A fitted model's guesses for materials that may not exist (not calculations).

PtNb2Ta4C4 (P-1, no. 2) by ML-r2SCAN meta-GGA => interband contribution to ε_2 at 5 eV 11.0